Neural-network predictions for real and hypothetical materials.

Q: What does ML-hybrid DFT (HSE06) give for Ca1 Sn1 Te2 (space group P4/nmm, no. 129)?
A: The predicted least direct gap with spin-orbit coupling is 0.6 eV.

Task: estimate the ML-DFT (r2SCAN) result for O2 S1 Se1 Sr2 Zn2 (space group P212121, no. 19).
Answer: predicted least direct gap with spin-orbit coupling 2.7 eV

Q: What does ML-hybrid DFT (HSE06) give for F7 Ir1 K3 (space group Cm, no. 8)?
A: The predicted least direct gap with spin-orbit coupling is 2.3 eV.

Task: estimate the ML-GW (G₀W₀@r2SCAN) result for Al2 Au1 Li1 S4 (space group I-42m, no. 121).
Answer: predicted least direct gap with spin-orbit coupling 3.1 eV

Q: What does ML-DFT (r2SCAN) give for Cu1 I3 Na1 O9 (space group P-1, no. 2)?
A: The predicted least direct gap with spin-orbit coupling is 1.6 eV.

Q: What does ML-hybrid DFT (HSE06) give for Bi1 In1 O6 Sr2 (space group R-3, no. 148)?
A: The predicted least direct gap with spin-orbit coupling is 2.1 eV.

Task: estimate the ML-hybrid DFT (HSE06) result for RbScSe2 (space group R-3m).
Answer: predicted least direct gap with spin-orbit coupling 3.0 eV

Q: What does ML-r2SCAN+rVV10 give for B16H14ICl3O2 (space group P1)?
A: The predicted least direct gap with spin-orbit coupling is 3.7 eV.